Machine-learning estimates, not calculations

## ZrPtGe(001) [Pnma]/YF3(101) [Pnma] stack
ML-estimated r²SCAN+rVV10 results
remark: this method failed a lab check: work of separation
work of separation: 0.87 J/m²

## TaN(10-11) [P-6m2]/Nb5Te4(110) [I4/m] stack
ML-estimated r²SCAN+rVV10 results
work of separation: 2.04 J/m²

## LiGa(111) [Fd-3m]/Ta(110) [Im-3m] stack
ML-estimated r²SCAN+rVV10 results
work of separation: 2.23 J/m²

## LaGa2(0001) [P6/mmm]/VP(10-10) [P63/mmc] stack
ML-estimated r²SCAN+rVV10 results
work of separation: 2.26 J/m²

## CuAl2(110) [I4/mcm]/Y5Ge3(0001) [P63/mcm] stack
ML-estimated r²SCAN+rVV10 results
work of separation: 2.81 J/m²

## Co(100) [Fm-3m]/InF3(01-12) [R-3c] stack
ML-estimated r²SCAN+rVV10 results
remark: this method failed a lab check: work of separation
work of separation: 0.99 J/m²

## C(100) [Fd-3m]/AlF3(01-12) [R-3c] stack
ML-estimated r²SCAN+rVV10 results
work of separation: 0.43 J/m²

## Al(100) [Fm-3m]/Ti3Al(20-21) [P63/mmc] stack
ML-estimated r²SCAN+rVV10 results
work of separation: 3.62 J/m²

## LaB6(111) [Pm-3m]/Hf3AlN(001) [Cmcm] stack
ML-estimated r²SCAN+rVV10 results
work of separation: 2.34 J/m²

## V(110) on a TiSi2(001) (C49 type) substrate
ML-estimated r²SCAN+rVV10 results
remark: this method has passed no lab check, and failed one on pairs that react
work of separation: 4.16 J/m²

## CuAu(001) [P4/mmm]/KSnAs(10-10) [P63mc] stack
ML-estimated r²SCAN+rVV10 results
remark: this method failed a lab check: work of separation
work of separation: 1.58 J/m²

## P-3m1 Ta2C(10-10) on I4/mmm Gd2BiO2(103)
ML-estimated r²SCAN+rVV10 results
work of separation: 2.93 J/m²

## PdAs2(111) [Pa-3]/LuPd(111) [Pm-3m] stack
ML-estimated r²SCAN+rVV10 results
work of separation: 3.6 J/m²

## NaHoS2(10-14) [R-3m]/BaHfN2(001) [P4/nmm] stack
ML-estimated r²SCAN+rVV10 results
work of separation: 1.11 J/m²

## NiTe2(0001) [P-3m1]/RbLaSe2(10-14) [R-3m] stack
ML-estimated r²SCAN+rVV10 results
remark: this method failed a lab check: work of separation
work of separation: 0.38 J/m²

## HfB12(110) [Fm-3m]/K2Se(110) [Fm-3m] stack
ML-estimated r²SCAN+rVV10 results
remark: this method failed a lab check: work of separation
work of separation: 1.63 J/m²